Estimated by a model fitted to DFT

Formula & Functional & Remark & Work of separation [J/m²] \\
\hline
Fd-3m ZrMo2(111) on Pnma SrCaSn(100) & ML-predicted r2SCAN+rVV10 & this method failed a lab check: work of separation & 1.9 \\